| Crystal | Space group | Method | Estimated bandgap [eV] |
|---|---|---|---|
| Mg8SnHf3Ta4O24 | P4/mmm | ML-r²SCAN | 0.5 |
| orthorhombic NaAlPt2O6 | No. 31 | ML-r²SCAN | 1.5 |